Estimates, from a fitted model

Each compound, then its ML-estimated refractive index
Fe₃Si₃O₁₀F 1.87
Na₄Sc₂Ge₄O₁₃ 1.70
NH₄CuF₃ 1.52
Rb₄MnBi₂Cl₁₂ 1.81
SrBi₂(SiO₄)₂ 1.98
Gd₂Ge₅O₁₃ 1.88
Ba₂TbVO₆ 2.05
Cl6FeSi (P-1) 1.74
Al0.53Ga0.47N (P63mc) 2.20
GeC (P6₃mc) 2.77
NiZrF₆ 1.44
Ba₃Fe₂Ge₃O₁₂ 1.83
BeGeAs2 3.42
Nb₀.₄₁Ta₀.₅₉BO₄ 2.22
Mg0.035Zr0.035Al0.93N0.95P0.05 2.21
Rb₅Dy₂Ti₃Ga₃O₁₆ 1.89